Estimates, from a fitted model

Columns: ML-estimated modulus of compression [GPa]; ML-estimated volume per atom [Å³]
Fe2O2Te is 76 14.7
TbZnNi4 is 140 13.9
EuGa1.2In2.8 is 44.1 26
TlZr is 95 22
BrNi2 is 53 16.5
Te0.4S0.6 is 15.8 27
DySr2 is 17.2 46
NiH2SeO5 is 54 10.3
YGa2O4 is 175 11.8
Pt3P is 227 14.7
Ce2N (R-3m) is 68 22
BDyTe3 is 34.2 28
VBiPt2 is 147 17.5
CEr2Hf4N6 is 220 12.3
Re0.79Cu0.21 is 313 14.2
NaN5CoO9 is 24.7 12.4
TmN2 is 178 11.3
EuKNb4O12 is 147 12.8
Al4O3 is 138 11.3
Bi5Co0.75O17.05Sn4.25 is 110 13.9
KB5.07Ga0.6 is 114 11.5
Tl1.94Cd0.06Mn2O7 (Fd-3m) is 207 11.1
NdO3Pd is 164 12.5
AlCsGeO4 is 46.1 17.2